Machine-learning estimates, not calculations

Within ML-predicted DFT (r2SCAN), interstitial Br (Br_i) diffusion in calcium fluoride (space group No. 225) (fluorite-type, q=+1) is found to have a migration barrier of 1.11 eV.
Re migration by the interstitial mechanism in SiC (space group P63mc) (4H, charge +1) was studied in ML-hybrid DFT (HSE06), where its migration barrier equals 2.99 eV.
Re migration by the vacancy mechanism in ZrN (space group Fm-3m) (rock-salt, on Zr's site, paired with a vacancy of Zr) was studied in ML-DFT (r2SCAN), where its migration barrier equals 4.03 eV.
Within estimated hybrid DFT (HSE06), interstitial K (K_i) diffusion in zirconia (space group No. 137) (tetragonal, q=+1) is found to have a migration barrier of 1.46 eV.
Within estimated hybrid DFT (HSE06), interstitial As (As_i) diffusion in lithium tantalate (space group No. 161) (rhombohedral, q=+3) is found to have a migration barrier of 1.83 eV.
The Fe–vacancy pair moving on the Si sublattice in nickel disilicide (space group No. 225) (fluorite-type) was studied in ML-DFT (r2SCAN), where its migration barrier equals 2.03 eV.
Mo migration by the vacancy mechanism in GaSb (space group F-43m) (zinc-blende, on Ga's site, paired with a vacancy of Ga, charge +1) was studied in ML-DFT (r2SCAN), where its migration barrier equals 1.74 eV.
Interstitial Ga (Ga_i) diffusion in tungsten diselenide (space group No. 194) (bulk 2H, q=+3) was studied in estimated DFT (r2SCAN), where its migration barrier equals 1.13 eV.